Rough figures, taken from calculations and perturbed at random

Ta in Im-3m, O migration by the interstitial mechanism, bcc by approximate r²SCAN -> migration energy (Em) for three-dimensional transport 1.01 eV
θ-Al₂O₃, Siᵢ diffusion, charge state +4 by approximate HSE06 (remark: In r2SCAN a form with the displaced host atom further from the guest, or the host further rearranged, lies up to 0.2 eV below the lowest compact form) -> Em along [0 1 0] 1.74 eV
ZrO2 in P21/c, In migration by the interstitial mechanism, monoclinic, charge +3 by approximate r²SCAN -> E_mig within the (-1 0 2) plane 1.93 eV
bixbyite Sc₂O₃, diffusion of Sc-site Zr via Sc vacancies, charge state -2 by approximate r²SCAN -> migration energy (Em) for three-dimensional transport 3.11 eV